1. cubic FeRh3 [Pm-3m], iron–rhodium anti-site defect pair, charge: 0: ML-DFT (r2SCAN) defect formation energy E_form of a closely spaced antisite pair 0.28 eV
2. hexagonal BN [P6_3/mmc], boron–nitrogen anti-site defect pair, charge: 0: ML-r²SCAN+rVV10 defect formation energy E_form of a closely spaced antisite pair 8.83 eV
3. tetragonal Au2Ge2Sr [P4/nmm], gold–germanium anti-site defect pair, charge: 0: ML-DFT (r2SCAN) defect formation energy E_form of a closely spaced antisite pair 0.36 eV
4. monoclinic Cr3ReSb8 [C2/m], rhenium–chromium anti-site defect pair, charge: 0: ML-DFT (r2SCAN) defect formation energy E_form of a closely spaced antisite pair 0.77 eV